In place of calculations or measurements, all entries below give a machine-learned model's estimate of what the named method would yield. Some random noise has been added.

In the ML-HSE06 description of As on Ga's site next to interstitial Co in zinc-blende GaP (F-43m), the binding energy (positive if they attract) (between neutral defects) is 0.92 eV.
What does ML-HSE06 give for the binding energy of the complex (neutral defects, isolated defects minus complex) of a Ni-for-Ga substitution neighboring a H-for-N substitution in wurtzite GaN (P63mc)? about 1.9 eV.
Going by ML-HSE06, the binding energy (positive if they attract) (between neutral defects) for interstitial tungsten adjacent to interstitial iron in HfSiO4 (I41/amd) should be about 0.5 eV.
Evaluating the Eb (positive = bound) for neutral defects for a C–P defect pair (C_i–P_Cu) in cuprite cuprous oxide with ML-HSE06 gives 1.62 eV.
Note that the ML-HSE06 pairing energy (neutral defects, positive = bound) for the complex formed by beryllium at a substitutional site and an interstitial silver atom (Be_C–Ag_i) in cubic diamond (carbon) is 9.9 eV.
For Ag_{i}-V_{Ti} in tetragonal O3SrTi (I4/mcm), we find the ML-HSE06 E_b (energy released on pairing) for neutral defects to be 7.0 eV.
System: a pair made of substitutional Sb on the O site and substitutional Br on the O site in alpha-Al2O3; functional: ML-HSE06; binding energy (positive if they attract) (between neutral defects): about 4.1 eV.
Density functional theory with ML-HSE06 puts the pairing energy (energy cost of separating the pair) for neutral pair from neutral constituents for Cu on Cd's site next to Se on Te's site in zinc-blende CdTe (F-43m) at 0.0 eV.
If ML-HSE06 is used for the Zn_i–H_i pair in tetragonal GeO2, the resulting binding energy (positive if they attract) (between neutral defects) is 0.52 eV.
The ML-HSE06 value of the binding energy (positive if they attract) (between neutral defects) for the Li_i–Hf_i complex in cubic scandium oxide (Ia-3) is -0.4 eV.
With ML-HSE06, the binding energy (neutral pair from neutral constituents, energy released on pairing) for Al on Ca's site next to Mo on Ca's site in CaF2 (Fm-3m) is 0.45 eV.
Using ML-HSE06, we find that the binding energy (positive if they attract) (between neutral defects) for a Mg–Sc defect pair (Mg(Hf)–Scᵢ) in hafnon (HfSiO₄) is about 8.6 eV.
For a system consisting of the Cd-N pair (CdAl–NO) in corundum (Al2O3), the ML-HSE06 binding energy E_b (positive if bound) for neutral pair from neutral constituents is 0.6 eV.
The pairing energy (neutral pair from neutral constituents, positive = bound) for an As–Pd defect pair (As_Cd–Pd_i) in cubic CdTe, according to ML-HSE06, is 1.1 eV.
